Estimates, from a fitted model

Columns: ML-estimated elastic constant C11 [GPa]; ML-estimated formation enthalpy [eV/atom]
Ce$_{0.02}$La$_{0.98}$Ag = 62 -0.24
ZnV$_{2}$Nb$_{2}$O$_{11}$ = 180 -2.54
Si$_{3}$Sn = 130 0.03
CoY$_{2}$Si$_{3}$O$_{10}$ = 220 -3.22